| Compound | Space group | System | Method | Result |
|---|---|---|---|---|
| Ba2Ga2SiO7 | No. 4 | - | ML-r²SCAN | longitudinal piezoelectric d constant maximised over direction 1.7 pC/N |
| Sr2RuB10 | No. 55 | - | ML-r²SCAN | ρ × λ (best axis) 34.9 ×10⁻¹⁶ Ω m² |
| CsLaHg2H8 | R-3 | - | ML-r²SCAN+SOC | conduction-electron spin splitting 0.0 meV |
| Zr2Pd2GaBi | No. 122 | T = 300 K | ML-r²SCAN | phonon frequency below which 50% of the heat is carried 45.1 cm^-1 |